Estimated by a model fitted to DFT

Pmmn Cu3Al(100) on P3121 GeO2(01-11) | ML-r2SCAN+rVV10 (remark: this method failed a lab check: work of separation) | interfacial work of separation: 2.32 J m-2
C2/c LaNbO4(010) on Pca21 ZrO2(210) | ML-r2SCAN+rVV10 | interfacial work of separation: 1.86 J m-2
CaI2 (0001)/NdSF (001) stack | ML-r2SCAN+rVV10 | interfacial work of separation: 0.17 J m-2
Co (0001) on top of YTaO4 (010) (M′-fergusonite type) | ML-r2SCAN+rVV10 (remark: this method failed a lab check: a work of adhesion's change between two substrates) | interfacial work of separation: 0.95 J m-2
Y2GeO5 (20-1)/CaSO4 (001) stack | ML-r2SCAN+rVV10 | interfacial work of separation: 1.03 J m-2
Yb (111)/Mo3Ge (110) stack | ML-r2SCAN+rVV10 | interfacial work of separation: 2.68 J m-2
FeCo (110)/AlP (100) stack | ML-r2SCAN+rVV10 (remark: this method failed a lab check: work of separation) | interfacial work of separation: 2.52 J m-2
Fm-3m PtIn2(111) on Fm-3m ScAs(100) | ML-r2SCAN+rVV10 | interfacial work of separation: 1.04 J m-2
Rh (111) on top of Al-terminated Ta2AlC (0001) (211 MAX type) | ML-r2SCAN+rVV10 (remark: this method has passed no lab check, and failed one on pairs that react) | interfacial work of separation: 5.15 J m-2
InTe (100)/CaTi2O4 (001) stack | ML-r2SCAN+rVV10 | interfacial work of separation: 1.31 J m-2
LaGa2 (10-11)/RuSi (110) stack | ML-r2SCAN+rVV10 (remark: this method failed a lab check: work of separation) | interfacial work of separation: 2.7 J m-2
HfRu (100)/monoclinic HfZrO4 (001) [ferroelectric hafnia (100)] stack | ML-r2SCAN+rVV10 (remark: this method failed a lab check: work of separation) | interfacial work of separation: 2.83 J m-2
Pm-3m CoGa(111) on R-3m NaInSe2(10-11) | ML-r2SCAN+rVV10 (remark: this method failed a lab check: work of separation) | interfacial work of separation: 1.42 J m-2
AlO2H (100)/BaMg2Bi2 (0001) stack | ML-r2SCAN+rVV10 | interfacial work of separation: 0.77 J m-2
Pm-3n Mo3Ga(110) on P63/mcm Zr5Si3(10-10) | ML-r2SCAN+rVV10 | interfacial work of separation: 4.59 J m-2
PtGeSe (010)/CsF (110) stack | ML-r2SCAN+rVV10 | interfacial work of separation: 0.29 J m-2
CaGeN2 (001)/CdCN2 (11-20) stack | ML-r2SCAN+rVV10 | interfacial work of separation: 1.47 J m-2
Pm-3m ThRh3(100) on Fm-3m Co(100) | ML-r2SCAN+rVV10 | interfacial work of separation: 4.7 J m-2
YZn (111)/HfB12 (111) stack | ML-r2SCAN+rVV10 | interfacial work of separation: 4.38 J m-2
Fm-3m Rh(111) on R-3c AlF3(10-14) | ML-r2SCAN+rVV10 (remark: this method failed a lab check: work of separation) | interfacial work of separation: 0.52 J m-2
Ir (110)/CuAl2 (211) stack | ML-r2SCAN+rVV10 | interfacial work of separation: 5.42 J m-2
F-43m HfPdSn(100) on P4/nmm CaHBr(001) | ML-r2SCAN+rVV10 | interfacial work of separation: 0.44 J m-2
Ti9Se2 (010)/TaN (10-10) [P-62m] stack | ML-r2SCAN+rVV10 | interfacial work of separation: 3.4 J m-2
YB2 (11-20)/Pt (110) stack | ML-r2SCAN+rVV10 | interfacial work of separation: 5.35 J m-2
V3Sb (100)/K2PtCl4 (001) stack | ML-r2SCAN+rVV10 (remark: this method failed a lab check: work of separation) | interfacial work of separation: 0.71 J m-2
Fm-3m VH2(111) on Pnma LaInO3(110) | ML-r2SCAN+rVV10 (remark: this method failed a lab check: work of separation) | interfacial work of separation: 1.34 J m-2
I4/mmm SrGa4(112) on I4/mmm Pt2Si(100) | ML-r2SCAN+rVV10 | interfacial work of separation: 2.24 J m-2
P-6m2 WC(10-10) on Fm-3m LiF(100) | ML-r2SCAN+rVV10 (remark: this method failed a lab check: work of separation) | interfacial work of separation: 0.26 J m-2
ZrSi (001)/Os (10-11) stack | ML-r2SCAN+rVV10 | interfacial work of separation: 4.98 J m-2
Nb5N6 (0001)/Ag (111) stack | ML-r2SCAN+rVV10 | interfacial work of separation: 2.08 J m-2
P42/mnm IrO2(100) on Fd-3m LaRh2(110) | ML-r2SCAN+rVV10 | interfacial work of separation: 4.02 J m-2
NiAl(110) on MgSiN2(100) (β-NaFeO2 structure) | ML-r2SCAN+rVV10 (remark: this method failed its lab check) | interfacial work of separation: 1.81 J m-2